Q: What does ML-r²SCAN give for Mn3Ni9Ga3Al [P4/mmm]?
A: The bulk modulus K is 175 GPa.

Q: What does ML-r²SCAN give for MgZr2Ti2TlC3 [Pm]?
A: The bulk modulus K is 130 GPa.

Task: estimate the ML-r²SCAN+rVV10 result for (NO)(AsF6) [P212121].
Answer: bulk modulus K 21.8 GPa

Task: estimate the ML-r²SCAN+U+rVV10 result for Ca3F8 [Cc].
Answer: bulk modulus K 71 GPa